Properties predicted by machine learning for known or invented materials (not calculations)

## Be7C2N2 [Fd-3m]
ML-r2SCAN results
hole effective mass: 0.60 m_e